# Learned estimates of DFT results (not calculations)

[ML-DFT (r2SCAN)] nickel gallium antimonide Ni₆GaSb [No. 123]: shear modulus of elasticity = 90 GPa
[ML-r2SCAN+rVV10] non-crystalline Ta–Al–Ge–O (17.5 at.% Ta, 8.9 at.% Al, 5.4 at.% Ge and 68.1 at.% O) (remark: a learned potential made the glass): mass density ρm = 6.07 g/cm^3
[ML-DFT (r2SCAN)] scandium indium molybdenum oxide ScInMoO₆ [No. 30], (010) slab: adsorption energy of H₂O calculated with the r²SCAN functional = -1.10 eV
[ML-r2SCAN+U on a learned potential's paths] Sr6ScCr(GaO3)6 [R-3], Sr migration by the vacancy mechanism, charge: 2, path: the easiest: migration energy ΔEm = 1.82 eV
[ML-PBEsol+U] radium tin fluoride RaSnF₄ [No. 36]: low-frequency dielectric constant = 13.6
[ML-r2SCAN with HSE06 band edges] Ta₂Si/GaP(100) Schottky contact (remark: this method failed a lab check): n-type SBH = 1.08 eV
[ML-DFT (r2SCAN)] magnesium zinc selenide Mg₂Zn₃Se₅ [No. 5], (223̄) slab: specific surface energy = 0.46 J/m²
[ML-r2SCAN+rVV10] P21/c SrBiO3(011) on F-43m SiC(111)B, fit 2 (remark: this method failed a lab check): work of separation per unit area = 3.36 J/m²
[ML-HSE06 + SOC] Si0.15625Ge0.75Sn0.09375/Si0.03125Ge0.96875 on Si0.875Sn0.125(110) (remark: this method failed a lab check): conduction band offset of Si₀.₀₃₁₂₅Ge₀.₉₆₈₇₅ with respect to Si₀.₁₅₆₂₅Ge₀.₇₅Sn₀.₀₉₃₇₅ = 0.07 eV
[ML-r2SCAN+rVV10] Ca₂Co₃Ga₃Ge₆Sr [No. 166]: shear modulus of elasticity = 48.7 GPa
[ML-r2SCAN+rVV10] Cu3Au(111) on TiO2(110) (rutile structure) (remark: this method failed a lab check): interface separation energy = 1.05 J/m²
[ML-DFT (r2SCAN)] N₄SiZn₄(001) surface [No. 14]: specific surface energy = 1.21 J/m²
[ML-DFT (r2SCAN)] magnesium indium tin oxide MgIn₂SnO₆ [No. 54], (210) slab, from the bulk band edges: ionisation energy = 7.19 eV
[ML-r2SCAN+rVV10] ZrSiS/monolayer GeSe contact: unrelaxed interfacial cleavage energy = 0.36 J/m²
[an ML model of a learned potential] non-crystalline Si–Al–Ta–O (21.5 at.% Si, 7.1 at.% Al, 5.1 at.% Ta and 66.3 at.% O): ρ_mass = 3.01 g/cm^3
[ML-r2SCAN+rVV10 with HSE06 band edges] Hf₂S₆Te [No. 12], tellurium-on-hafnium antisite, at the allowed chemical potentials that minimize its formation energy (remark: further charges may be stable): defect formation enthalpy with the Fermi energy at midgap = 0.22 eV
[ML-hybrid DFT (HSE06)] yttrium scandium indium selenide Y₂ScIn₃Se₆ [No. 12]: estimated VBM–CBM gap = 0.83 eV
[an ML model of a learned potential] amorphous Ge54Sb14S32: ρ_mass = 4.33 g/cm^3
[ML-PBE0] O₄SiZr [No. 141], niobium atom occupying a zirconium lattice site (remark: further charges may be stable): (0/1-) charge transition level above the VBM = 6.20 eV
[ML-r2SCAN+rVV10 with HSE06 band edges] Pm3̄m RuAl(110) on Fm3̄m SrS(100), fit 2 (remark: this method failed a lab check): n-type SBH = 0.86 eV
[ML-DFT (r2SCAN)] KLi3Ti2F12 [R-3]: estimated VBM–CBM gap = 5.33 eV
[ML-DFT (r2SCAN)] FeHfTe [F-43m]: electron effective mass m* = 0.89 mₑ
[ML-DFT (r2SCAN)] Ho5In2Pb2 [Cmce], (100) surface: work function = 4.40 eV
[ML-r2SCAN+rVV10 with HSE06 band edges] AgMg(110)/wurtzite-type GaN(112̄0): n-type SBH = 1.30 eV
[ML-DFT (r2SCAN)] (CH6N3)(N3O4) [P-1]: low-frequency dielectric constant = 4.53
[ML-DFT (r2SCAN)] non-crystalline TiSiP (atomic ratio Ti:Si:P = 58:19:23) (remark: a learned potential made the glass; the modulus is about 15% above a fully relaxed glass's): tensile modulus = 158 GPa
[ML-r2SCAN with HSE06 band edges] MgTiS3 [R-3], Cl on S's site (remark: further charges may be stable): (1+/0) charge transition level above the VBM = 1.62 eV
[ML-r2SCAN+rVV10] non-crystalline In–Sn–K–W–O (20 at.% In, 7.5 at.% Sn, 5.3 at.% K, 4.9 at.% W and 62.3 at.% O) (remark: a learned potential made the glass): tensile modulus = 84 GPa
[ML-DFT (r2SCAN)] palladium platinum antimonide Pd₃Pt₂Sb₂ [No. 12]: estimated VBM–CBM gap = 0.00 eV
[ML-hybrid DFT (HSE06)] N₂Se₃Sn₃ [No. 166]: enthalpy of formation = -0.09 eV per atom
[ML-r2SCANh] LaMg2GaO5 [C2/m]: electronic dielectric constant = 3.54
[ML-r2SCAN+rVV10] Mg(0001)/monolayer SnSe contact: unrelaxed interfacial cleavage energy = 0.66 J/m²